Output of a DFT surrogate for known or invented materials (not first-principles results):

ML-DFT-r2SCAN gives LaIn(PO4)2 (P1) (T/K = 300) an isochoric heat capacity of 2.3 MJ/(m³ K).

ML-DFT-r2SCAN gives Pd6Zn2In (Immm) a resistivity times mean free path along worst axis of 17 ×10⁻¹⁶ Ω m².